Estimates from a network trained on simulations for known or invented materials (not simulated directly):

ML-r2SCAN run on PdS2O7 (palladium(II) disulfate) (space group P2_1/c), (100) surface, from the bulk band edges finished: ionization energy = 8.0 eV
ML-r2SCAN run on ZnSnS2 (001) (space group P-4m2), from the bulk band edges finished: ionization energy = 4.7 eV
ML-r²SCAN+U run on KMgF3 (potassium magnesium trifluoride) (space group Pm-3m), (110) surface, from the bulk band edges finished: ionization energy = 9.3 eV
ML-HSE06 run on Lu2Tb2S3N2 (001) (space group C2/m), from the bulk band edges (remark: 4f levels left out) finished: ionization energy = 6.2 eV
ML-HSE06 run on AlLiCs2H6 (01-12) (space group R-3m), from the bulk band edges finished: ionization energy = 3.9 eV
ML-r²SCAN+rVV10 run on ZnHg2Se3 (010) (space group Cmc2_1), from the bulk band edges finished: ionization energy = 5.6 eV
ML-HSE06 run on Cs2LiCoC6N6 (001) (space group C2/c), from the bulk band edges finished: ionization energy = 8.1 eV
ML-r²SCAN+rVV10 run on K2MgCl4 (space group I4/mmm), (101) surface, from the bulk band edges finished: ionization energy = 6.9 eV
ML-HSE06 run on AlNbO4 (space group C2/m), (100) surface, from the bulk band edges finished: ionization energy = 10.8 eV
ML-HSE06 run on BaMoO4 (space group I41/a), (001) surface, from the bulk band edges finished: ionization energy = 8.1 eV
ML-r²SCAN+rVV10 run on K6MgSe4 (space group P63mc), (11-24) surface, from the bulk band edges finished: ionization energy = 3.3 eV
ML-r2SCAN run on WScN3 (11-23) (space group R3c), from the bulk band edges finished: ionization energy = 6.2 eV